Rough figures, taken from calculations and perturbed at random.

For the binding energy of the complex ((Si_{Ga}-V_{O})• from Si_{Ga}• + V_{O}×, isolated defects minus complex) for the vacancy–silicon complex (V_{O}–Si_{Ga}) in β-gallium oxide, the approximate DFT-r2SCAN value is about -1.13 eV.
The binding energy of the complex (Fermi level in the middle of the gap, isolated defects minus complex) that approximate DFT-HSE06 assigns to B on Ga's site next to Mg on Ga's site in zinc-blende GaAs (F-43m) is 0.62 eV.
Density functional theory with approximate DFT-HSE06 puts the binding energy of the complex (Fermi level in the middle of the gap, isolated defects minus complex) for the magnesium–boron complex (Mg_{Si}–B_{Si}) in 4H-silicon carbide (remark: B_Si–Mg_Si can rearrange into a lower defect) at about -0.63 eV.
For the titanium–carbon complex (Ti_{Si}–C_{Si}) in β-silicon nitride, the binding energy of the complex ((C_{Si}-Ti_{Si})′ from C_{Si}× + Ti_{Si}′, isolated defects minus complex) at the approximate PBE0 level of theory is about 0.5 eV.
Within approximate DFT-HSE06, the binding energy of the complex ((C_{O}-V_{O})•••••••• from C_{O}•••••• + V_{O}••, isolated defects minus complex) for C on O's site next to a vacancy of O in monoclinic HfO2 (P21/c) (remark: C_O–v_O(+8) may not be converged; the host may rearrange around C_O(+6); C_O(+6) may not be converged) comes to -2.38 eV.
Result for the fluorine–niobium complex (F_{i}–Nb_{Zr}) in m-zirconia (remark: Nb_Zr–F_i can rearrange into a lower defect; F_i can rearrange into a lower defect), approximate DFT-HSE06 level, binding energy of the complex (Fermi level in the middle of the gap, isolated defects minus complex): 0.2 eV.
Turning to the oxygen–fluorine complex (O_{i}–F_{i}) in 4H-silicon carbide, the approximate DFT-HSE06 binding energy of the complex (Fermi level in the middle of the gap, isolated defects minus complex) amounts to about 1.27 eV.
Question: For the nitrogen–aluminum complex (N_{O}–Al_{Si}) in hafnium silicate (I41/amd, no. 141), what is the binding energy of the complex (Fermi level in the middle of the gap, isolated defects minus complex) in approximate DFT-HSE06? Answer: about -0.50 eV.
System: Ga on Si's site next to P on Si's site in 4H-SiC (P63mc); functional: approximate DFT-HSE06; binding energy of the complex (Fermi level at the valence band maximum, isolated defects minus complex): 0.59 eV.
